Rough figures, taken from calculations and perturbed at random.

Estimated E(d = 5.68 Å) − E(nearest pair) for q = +2 (lowest found) for an As–As defect pair (As_Ge–As_Ge) in diamond-cubic Ge (Fd-3m) (approximate r2SCAN): -0.29 eV.
Next is Te in place of As at the interface of Al0.5Ga0.5As on GaAs(001) (1.56×10¹⁴ per cm²), where approximate r2SCAN puts the dopant energy at the interface relative to that in bulk Al0.5Ga0.5As at about 0.0 eV.
Next is interstitial H (H_i) diffusion in hexagonal La2O3 (-1 charge state), where approximate HSE06 puts the migration barrier in the (0 0 1) plane at 1.3 eV.
For P_Si at the a-Ti0.50(Si,Ge)0.50/Si0.5Ge0.5 contact (sample 2, plane 5, site 1, neighbours: 2 Ge, 2 Si), we find the approximate r2SCAN (Ansatz, unrelaxed) change in electron Schottky barrier height to be -0.67 eV.
The short answer is that the approximate r2SCAN dopant energy at the interface relative to that in bulk Si0.5Ge0.5 for Zn in place of Ge or Si at the interface of Si0.5Ge0.5 on Si(110) (0.6×10¹⁴ per cm²) (remark: the alloy is an ordered stand-in) is about 0.1 eV.
Approximate r2SCAN+rVV10 unrelaxed W_sep for MoSi2(110)/ML PtSe2: about 1.83 J m-2.
